These calculated values have been blurred a little, so none is exact

rutile TiO2, Br_i migration, 1+ charge state by approximate r²SCAN -> barrier to long-range migration in three dimensions 0.78 eV
ordered zinc-blende In0.5Ga0.5As, Na_i migration, 1+ charge state by approximate r²SCAN -> migration barrier in the (0 0 1) plane 1.08 eV
wurtzite BeO, Si_i migration, neutral charge state by approximate HSE (remark: The test that the top is a first-order saddle didn't settle) -> migration barrier in the (0 0 1) plane 0.67 eV
Pt in Fm-3m, Ag migration by the vacancy mechanism, fcc, on Pt's site, paired with a vacancy of Pt by approximate r²SCAN -> barrier to long-range migration in three dimensions 0.61 eV
orthorhombic YF3, Hf_i migration, 2+ charge state by approximate r²SCAN (remark: At the highest saddle the closed shell isn't the lowest electronic state) -> Em along [0 1 0] 0.86 eV
GaN, Br_i migration, 1+ charge state by approximate HSE (remark: In r2SCAN a form with the displaced host atom further from the guest, or the host further rearranged, lies up to 0.2 eV below the lowest compact form) -> migration barrier in the (0 0 1) plane 1.03 eV
Al2O3 in C2/m, C migration by the vacancy mechanism, θ-phase, on O's site, paired with a vacancy of O, charge 0 by approximate HSE (remark: r2SCAN's barrier changed by +0.39 eV from the smaller supercell to the larger, so it may not be converged in the cell's size) -> Em along [0 1 0] 3.11 eV
InP, Ta_i migration, 4+ charge state, unpaired electrons: 1 by approximate r²SCAN -> barrier to long-range migration in three dimensions 2.16 eV